A fitted model's guesses for real and hypothetical materials:

Al2B4Mn3 (Amm2, no. 38) | ML-r²SCAN | interband ε2 (1 eV): 22
GaIn6Mg (P-1, no. 2) | ML-r²SCAN | interband ε2 (1 eV): 63
Al6LaNi4 (I-42m, no. 121) | ML-r²SCAN | interband ε2 (1 eV): 29
As4Ca2Pd3Zn (P-4m2, no. 115) | ML-r²SCAN | interband ε2 (1 eV): 30
Ga3InMg9Pd3Ta2 (Amm2, no. 38) | ML-r²SCAN | interband ε2 (1 eV): 41
S3Sc6Se2Te (C2/m, no. 12) | ML-r²SCAN | interband ε2 (1 eV): 25
YNb3Zn2Sn4 (R-3m) | ML-r²SCAN | interband ε2 (1 eV): 31
Rh5Zn (Pmma, no. 51) | ML-r²SCAN | interband ε2 (1 eV): 85
Ir3NiSi4Zn2 (P-4m2, no. 115) | ML-r²SCAN | interband ε2 (1 eV): 35
V2IrRu (Fm-3m) | ML-r²SCAN | interband ε2 (1 eV): 35
Ba2Ir4InSi3 (P-4m2) | ML-r²SCAN | interband ε2 (1 eV): 32
As4Pd3RhSr2 (P-4m2, no. 115) | ML-r²SCAN | interband ε2 (1 eV): 30